| formula | space group | method | ρλ product along the least favorable axis [×10⁻¹⁶ Ω m²] |
|---|---|---|---|
| HfScRe2Ge2Rh | #63 | ML-r2SCAN | 35 |
| Ti3Si2Ni6Sn | Pc | ML-r2SCAN | 39 |
| Ag2Cu3 | #166 | ML-r2SCAN | 9 |
| Ca6In5 | #71 | ML-r2SCAN | 33 |
| ordered ScPt2Ge0.5Si0.5 | #99 | ML-r2SCAN | 29 |
| Ba3Sc7Au4 | #12 | ML-r2SCAN | 62 |
| Ba2Ag4SBi3 | #164 | ML-r2SCAN+rVV10 | 245 |
| FSrPtSi | #160 | ML-r2SCAN+rVV10 | 240 |